## 1L ZrNCl in contact with Ir (110)
ML-r2SCAN+rVV10 with HSE06 band edges results
remark: this method failed a lab check
n-type Schottky barrier: 0.12 eV

## 1L α-In2Se3 (tetrahedral In down) in contact with ZrSiS
ML-r2SCAN+rVV10 with HSE06 band edges results
remark: this method failed a lab check
n-type Schottky barrier: 0.77 eV

## 1L MoSe2 in contact with Cd (0001)
ML-r2SCAN+rVV10 with HSE06 band edges results
remark: this method failed a lab check
n-type Schottky barrier: 0.38 eV

## monolayer WSSe (S side down) on Td-WTe2
ML-r2SCAN+rVV10 with HSE06 band edges results
remark: this method failed a lab check
n-type Schottky barrier: 0.59 eV

## monolayer WSSe (Se side down) on Co(0001)
ML-r2SCAN+rVV10 with HSE06 band edges results
remark: this method failed a lab check
n-type Schottky barrier: 0.87 eV

## 1L Sb2Te3 in contact with Mg (10-10)
ML-r2SCAN+rVV10 with HSE06 band edges results
remark: this method failed a lab check
n-type Schottky barrier: -0.43 eV

## 1L SnS2 in contact with VSe2
ML-r2SCAN+rVV10 with HSE06 band edges results
remark: this method failed a lab check
n-type Schottky barrier: 0.35 eV

## 1L ZrNCl in contact with Ru (0001)
ML-r2SCAN+rVV10 with HSE06 band edges results
remark: this method failed a lab check
n-type Schottky barrier: 0.10 eV

## monolayer MoSSe (S side down) on IrO2(110)
ML-r2SCAN+rVV10 with HSE06 band edges results
remark: this method failed a lab check
n-type Schottky barrier: 1.15 eV

## 1L SnO in contact with Pt (111)
ML-r2SCAN+rVV10 with HSE06 band edges results
remark: this method failed a lab check
n-type Schottky barrier: 1.79 eV

## 1L HfS2 in contact with AuIn2 (111)
ML-r2SCAN+rVV10 with HSE06 band edges results
remark: this method failed a lab check
n-type Schottky barrier: 0.28 eV

## 1L HfS2 in contact with NbN (100)
ML-r2SCAN+rVV10 with HSE06 band edges results
remark: this method failed a lab check
n-type Schottky barrier: 0.25 eV

## monolayer BiOBr on CuZn(110)
ML-r2SCAN+rVV10 with HSE06 band edges results
remark: this method failed a lab check
n-type Schottky barrier: -0.25 eV

## 1L WS2 in contact with Ag (110)
ML-r2SCAN+rVV10 with HSE06 band edges results
remark: this method failed a lab check
n-type Schottky barrier: 0.39 eV

## monolayer InSe on Ti3C2Cl2
ML-r2SCAN+rVV10 with HSE06 band edges results
remark: this method failed a lab check
n-type Schottky barrier: 0.56 eV

## monolayer MoTe2 on Sb(01-12)
ML-r2SCAN+rVV10 with HSE06 band edges results
remark: this method failed a lab check
n-type Schottky barrier: 0.53 eV